Estimated by a model fitted to DFT

monoclinic HfO2 (P21/c), Se on O's site next to Sr on Hf's site
functional: ML-HSE
pairing energy (neutral pair from neutral constituents, positive = bound): 2.97 eV